Surrogate-model predictions

compound	space group	system	functional	remark	result
monoclinic ZrO2	-	extra, interstitial Cr atom beside Nb at a Zr site	ML-predicted HSE06	shallow levels aren't counted	transition level for +3/+2 relative to the VBM 2.58 eV
wurtzite AlN	P63mc	aluminum at a nitrogen site next to beryllium at an aluminum site	ML-HSE06	shallow levels aren't counted	thermodynamic +5/+3 level above the valence band 0.33 eV
Ge	Fd-3m	interstitial K atom carrying total charge +1, diamond-cubic	ML-estimated HSE06	-	migration energy 1.3 eV
GeO2	P3121	Se_O with a neighbouring V_O, q = 0, α-quartz	ML-estimated r2SCAN	-	migration barrier 3.39 eV
α-Al2O3	-	Si on Al's site next to Ta on Al's site	estimated HSE06	shallow levels aren't counted	+3/+2 thermodynamic level (from VBM) 4.23 eV
diamond cubic Si	Fd-3m	interstitial Ni next to interstitial Si	ML-predicted HSE06	-	energy released by the reaction Ni_i(0) + Si_i(0) → Ni_i–Si_i(0) 0.79 eV
4H-SiC	P63mc	substitutional B on the C site paired with H on the C sublattice at nearest-neighbour distance	estimated HSE06	shallow levels aren't counted	E_C − ε(0/-1) 1.79 eV
polar orthorhombic HfO2	Pca21	I_O-Sr_Hf pair	ML-HSE06	shallow levels aren't counted	+3/+1 level relative to the VBM 1.09 eV